| Formula | Symmetry | Theory | Shear modulus μ [GPa] |
|---|---|---|---|
| AuReO4 | Cmcm | ML-r2SCAN+U | 7.1 |
| Co3Sn4 | R-3m | ML-r2SCAN | 56 |
| AgNiFeSnO5 | Pca21 | ML-r2SCAN+U | 46.9 |
| Ca2IrAl3 | P63/mmc | ML-r2SCAN | 58 |
| Hf3O7F | Amm2 | ML-r2SCAN+U | 85 |
| Zn3Co2Sn5Pt5 | P4/nmm | ML-r2SCAN | 36.9 |
| Be4V3O7 | R-3 | ML-r2SCAN+U | 115 |
| Zn4MnN4 | P-1 | ML-r2SCAN | 53 |